A fitted model's guesses for possibly hypothetical materials.

a-SiO2/a-HfO2 interface with Be–Sr oxide interlayer (cation ratio 75:25) by ML-r2SCAN meta-GGA (remark: a learned potential made the glass; this method failed a lab check; the HfO2 is largely crystalline) -> threshold shift -0.315 V
amorphous Al37.6Hf6.6O27.9N27.9 by ML-r²SCAN+rVV10 (remark: a learned potential made the glass) -> Young's modulus 189 GPa
amorphous InAs by ML-r²SCAN+rVV10 (remark: a learned potential made the glass) -> formation energy -0.27 eV/atom
PtSb on ZnO(0001) by ML-r²SCAN with HSE06 band edges (remark: this method failed a lab check) -> electron barrier -0.30 eV
NdEuCuS3 (No. 62), (001) surface by ML-r2SCAN meta-GGA (remark: 4f levels left out) -> ionization potential 2.73 eV
Ba3Os2O7 (No. 139) by ML-r2SCAN meta-GGA -> resistivity at 300 K 31.5 μΩ cm
TiCu2C (R3m) by ML-r2SCAN meta-GGA -> formation energy -0.25 eV/atom
I4/mcm CuAl2(101) on Fm-3m LaMg3(100) by ML-r²SCAN+rVV10 (remark: this method failed a lab check) -> work of separation 2.16 J/m²
BeInSiN3 (No. 33) by an ML model of a calculation of effective masses (r²SCAN on HSE06's structure, without spin-orbit coupling) -> mean hole mass 1.43 mₑ
MgCu2 in contact with 4H-SiC(000-1) by ML-r²SCAN with HSE06 band edges (remark: this method failed a lab check) -> electron barrier 1.85 eV
Au2InAlSeS3 (No. 1) by ML-HSE06 hybrid DFT -> estimated band gap 2.19 eV
CaSeO4 (No. 13), calcium monovacancy (VCa) by ML-r²SCAN with HSE06 band edges (remark: further charges may be stable) -> transition level above valence band (0/-1) 1.30 eV
LaBiRuO5 (No. 44), at 300 K by ML-r2SCAN meta-GGA -> isotopically pure lattice thermal conductivity 2.79 W/(m K)
Ge2TeS6 (No. 1) by ML-r²SCAN+rVV10 -> shear modulus 11.0 GPa
Tm6Tl6TeMoO24 (No. 61) by ML-r²SCANh -> electronic permittivity 4.87
Al5P3O3 (No. 25), (P_O + O_P) defect complex, charge: 0 by ML-r2SCAN meta-GGA -> energy to exchange two nearby atoms 2.49 eV